# Machine-learning estimates for materials that may not exist (not calculations)

* orthorhombic Mg$_5$Sn$_8$Ir [Cmc2$_1$]: ML-DFT-r2SCAN Poisson ratio (ν) 0.373
* hexagonal YRhB [P$\bar{6}$2m]: ML-DFT-r2SCAN Poisson ratio (ν) 0.304
* orthorhombic Na$_3$OF [Pmma]: ML-DFT-r2SCAN Poisson ratio (ν) 0.258
* AgCdP [F-43m]: ML-DFT-r2SCAN Poisson ratio (ν) 0.382
* La3Hf3Zn2In4Ag3 [P4/mmm]: ML-DFT-r2SCAN Poisson ratio (ν) 0.304
* BaRuF6 [P-1]: ML-DFT-r2SCAN Poisson ratio (ν) 0.268
* monoclinic BaFeWN$_6$ [C2]: ML-r²SCAN+U Poisson ratio (ν) 0.336
* tetragonal CeCoSb$_2$ [P4/nmm]: ML-DFT-r2SCAN Poisson ratio (ν) 0.232
* monoclinic Sr$_2$Ni$_2$Si$_2$C [C2/m]: ML-DFT-r2SCAN Poisson ratio (ν) 0.261
* trigonal ZnLa$_2$S$_3$ [P$\bar{3}$m1]: ML-DFT-r2SCAN Poisson ratio (ν) 0.328
* orthorhombic CoSbB [Pmn2$_1$]: ML-DFT-r2SCAN Poisson ratio (ν) 0.258
* tetragonal Mg$_2$Ir$_4$ZnGe$_3$ [P$\bar{4}$m2]: ML-DFT-r2SCAN Poisson ratio (ν) 0.380
* monoclinic RbMgUBr$_6$ [P2/c]: ML-r²SCAN+U Poisson ratio (ν) 0.308
* GeV2S4 [C2/m]: ML-DFT-r2SCAN Poisson ratio (ν) 0.221
* SrIrZnSn2 [P4/nmm]: ML-DFT-r2SCAN Poisson ratio (ν) 0.365
* triclinic Cu$_2$In$_2$SnS$_5$ [P1]: ML-DFT-r2SCAN Poisson ratio (ν) 0.323
* rhombohedral Ca$_4$IrSe$_6$ [R$\bar{3}$c]: ML-r²SCAN+U Poisson ratio (ν) 0.298
* tetragonal ScMnTi$_2$As$_2$ [I4mm]: ML-DFT-r2SCAN Poisson ratio (ν) 0.249
* ScTiAu4 [P4/mmm]: ML-DFT-r2SCAN Poisson ratio (ν) 0.345
* monoclinic Ag$_4$IBrCl$_{12}$ [C2/c]: ML-r²SCAN+rVV10 Poisson ratio (ν) 0.314
* monoclinic AgGdP$_4$O$_{12}$ [C2/c]: ML-DFT-r2SCAN Poisson ratio (ν) 0.270
* rhombohedral Sc$_4$InNi$_2$Ga [R$\bar{3}$m]: ML-DFT-r2SCAN Poisson ratio (ν) 0.318
* hexagonal Y$_3$RuIn$_5$ [P$\bar{6}$2m]: ML-DFT-r2SCAN Poisson ratio (ν) 0.264
* orthorhombic Ba$_2$TeO$_4$ [Immm]: ML-r²SCAN+U Poisson ratio (ν) 0.311
* CaAu8Ga4 [I4cm]: ML-DFT-r2SCAN Poisson ratio (ν) 0.426
* tetragonal Ca$_2$HCu$_3$Ge$_4$ [P$\bar{4}$m2]: ML-DFT-r2SCAN Poisson ratio (ν) 0.309
* tetragonal Mo$_2$RhAg$_9$ [P4/mmm]: ML-DFT-r2SCAN Poisson ratio (ν) 0.360
* Co2Pd3 [R-3m]: ML-DFT-r2SCAN Poisson ratio (ν) 0.331
* orthorhombic GaPd$_5$Sn$_2$ [Immm]: ML-DFT-r2SCAN Poisson ratio (ν) 0.369
* tetragonal Sc$_{19}$Sn$_2$SeS$_{10}$ [P4/mmm]: ML-r²SCAN+rVV10 Poisson ratio (ν) 0.264
* tetragonal Cu$_2$CdBe$_2$S$_5$ [I$\bar{4}$m2]: ML-DFT-r2SCAN Poisson ratio (ν) 0.342
* rhombohedral Cd(OH)Cl [R3m]: ML-DFT-r2SCAN Poisson ratio (ν) 0.355